Estimates, from a fitted model

Columns: ML-estimated fundamental gap [eV]; ML-estimated formation enthalpy [eV/atom]; ML-estimated total thermal conductivity [W/(m K)]; ML-estimated coefficient of thermal expansion [10⁻⁶/K]
sodium copper titanium oxide (Na$_2$Cu$_3$TiO$_8$) = 1.56 -1.52 2.98 16
Cu2ZnSnS2.1Te1.9 = 1.14 -0.43 2.16 10
Tl8SnS6 = 1.34 -0.39 0.419 21
LiN$_{0.75}$Tl$_{0.25}$ = 1.47 -0.23 5.1 21
sodium cadmium selenide (Na$_2$CdSe$_2$) (Ibam, orthorhombic) = 2.42 -1.02 1.40 24
K2Te2(BrF)3 = 2.39 -1.65 0.64 34
Ga$_3$Zn$_5$Al$_7$Te$_8$Se$_{12}$ = 2.45 -0.81 2.17 9
K3Nd0.99Y0.01P2O8 = 7.24 -2.93 1.46 20